Learned estimates of DFT results for known or invented materials (not calculations)

ML-HSE06 + spin-orbit coupling predicts that the InxAl1−xAs (x = 0.875)/Al0.9375Ga0.0625As0.625Sb0.375 heterojunction, pseudomorphic on InP(001) (remark: this method failed a lab check) has a hole barrier from the first layer into the second of 0.09 eV.